Output of a DFT surrogate for possibly hypothetical materials (not first-principles results):

intermetallic Pd<sub>9</sub>Sn (C2/m) | ML-DFT-r2SCAN | rigidity modulus: 46 GPa
magnesium manganese telluride MgMnTe<sub>2</sub> (R-3m) | ML-DFT-r2SCAN | rigidity modulus: 30 GPa
intermetallic Y<sub>4</sub>RhPd<sub>15</sub> (P4/mmm) | ML-DFT-r2SCAN | rigidity modulus: 55 GPa
Ba<sub>3</sub>Zn<sub>2</sub>Si<sub>4</sub>P<sub>2</sub>Ru<sub>3</sub>Rh (Pm) | ML-DFT-r2SCAN | rigidity modulus: 42 GPa
PbAs7O9 (I-4m2) | ML-DFT-r2SCAN | rigidity modulus: 8 GPa
Zr<sub>9</sub>SiAs<sub>8</sub> (R-3) | ML-DFT-r2SCAN | rigidity modulus: 70 GPa
intermetallic Ba<sub>2</sub>AlAg<sub>2</sub> (P-1) | ML-DFT-r2SCAN | rigidity modulus: 11 GPa
Ta<sub>2</sub>LaSbBr<sub>2</sub>O<sub>7</sub> (Ama2) | ML-DFT-r2SCAN | rigidity modulus: 44 GPa